We note that BaSm2Dy2O7 (I4/mmm) has an ML-estimated incompressibility of 125 GPa.